Estimates, from a fitted model

ML-estimated bulk modulus B [GPa]
Cs$_3$Al$_4$H$_{15}$ 10
TlFe(GeN)$_4$ 80
YZr$_6$ 80
Ti$_2$AlF$_{0.1}$N$_{0.9}$ 170
La$_2$N$_3$ 100
Fe$_3$Gd$_2$Ge$_3$ 100
ZrCo$_2$Si$_2$C 190
KN$_{10}$ 15
MgSnSb$_2$ 44
Li$_9$Sn$_4$ (Cmcm, No. 63) 31
NbNiBi$_2$ 80
Fe2O 130
Rb$_2$CaP$_2$O$_7$ 49
Ta$_4$Si$_{18}$Ir$_3$Pd$_2$ 190
Ni$_2$Mo$_3$N$_{0.48}$O$_{0.52}$ 310
MoGe$_2$O$_6$ (P4$_2$/mnm, No. 136) 220
Rb$_2$CdGa$_2$S$_5$ 29
PtAgTe$_4$ 49
Na$_{0.467}$K$_{0.467}$Li$_{0.002}$Ag$_{0.064}$NbO$_3$ 130
KP$_3$O$_3$ (Fddd, No. 70) 21
La$_4$SmV$_3$O$_{15}$ 100
ZrIn 90
GaKS0.08O1.92 67
BaMn$_{10}$P$_6$ 90
LaMn$_{0.5}$Al$_{0.5}$O$_3$ (Pnma, No. 62) 160
V$_5$Ni$_6$ 190
RbPrO$_2$ 75
La2.58Ca0.42Te4 (I-43d) 55
Al$_2$GeO$_5$ 160
KScSe2 44
Ti(WO$_4$)$_2$ 79
YZrCo11 150